Calculated results with some random noise added

hcp cobalt metal, interstitial B (B(i)) diffusion
functional: approximate r²SCAN
migration barrier within the (0 0 1) plane: 0.8 eV

α-quartz silicon(IV) oxide, interstitial H (H(i)) diffusion, q = +1
functional: approximate r²SCAN
E_mig along [0 0 1]: 0.29 eV

zircon-type ZrSiO4, interstitial Ar (Ar(i)) diffusion, q = 0
functional: approximate HSE
remark: In r2SCAN a form with the displaced host atom further from the guest, or the host further rearranged, lies up to 0.2 eV below the lowest compact form
E_mig along [0 0 1]: 0.32 eV

rocksalt zirconium(III) nitride, diffusion of Zr-site Zn via Zr vacancies
functional: approximate r²SCAN
remark: The lowest form has the vacancy as far from the guest as the definition allows, so they may repel, and be kept together only by the definition
migration barrier in all three dimensions: 3.77 eV

polar orthorhombic hafnium dioxide, diffusion of Hf-site Zr via Hf vacancies, q = -4
functional: approximate r²SCAN
remark: The r2SCAN search in 96 sites also met a path whose top is at only about 2.3 eV
migration barrier within the (0 1 0) plane: 2.81 eV

rocksalt magnesium monoxide, interstitial Pd (Pd(i)) diffusion, q = 0
functional: approximate r²SCAN
migration barrier in all three dimensions: 0.31 eV

zincblende zinc monoselenide, interstitial Sn (Sn(i)) diffusion, q = 0
functional: approximate r²SCAN
migration barrier in all three dimensions: 0.12 eV

rhombohedral lanthanum aluminum oxide, diffusion of O-site Cl via O vacancies, q = +3
functional: approximate HSE
remark: The guest and the vacancy have formal charges of one sign, so they may repel, and be kept together only by the definition
migration barrier in all three dimensions: 0.7 eV

garnet Y3Al5O12, interstitial Ti (Ti(i)) diffusion, q = +2, unpaired electrons: 2
functional: approximate HSE
migration barrier in all three dimensions: 0.48 eV

bulk 2H-tungsten(IV) selenide, diffusion of Se-site N via Se vacancies, q = +1
functional: approximate HSE
migration barrier within the (0 0 1) plane: 3.91 eV

SiGe in F-43m, Li migration by the interstitial mechanism, ordered zinc-blende, charge +1
functional: approximate r²SCAN
migration barrier in all three dimensions: 0.2 eV

zincblende gallium monoarsenide, interstitial P (P(i)) diffusion, q = +1
functional: approximate r²SCAN
migration barrier in all three dimensions: 0.77 eV

SrTiO3 in I4/mcm, S migration by the interstitial mechanism, tetragonal, charge 0
functional: approximate r²SCAN
migration barrier in all three dimensions: 0.57 eV

bixbyite indium sesquioxide, interstitial La (La(i)) diffusion, q = +3
functional: approximate HSE
migration barrier in all three dimensions: 2.19 eV

ordered ferroelectric hafnium zirconate, interstitial Cr (Cr(i)) diffusion, q = +3, unpaired electrons: 3
functional: approximate r²SCAN
E_mig along [1 0 0]: 3.23 eV

3C-carborundum, diffusion of Si-site Sn via Si vacancies, q = -1, unpaired electrons: 1
functional: approximate HSE
remark: The final single points moved r2SCAN's barrier by -0.13 eV, so it depends on the k-points, or on which electronic state a run finds; At the lowest form or the saddle a carrier is only weakly bound, and spreads over much of the supercell
migration barrier in all three dimensions: 4.74 eV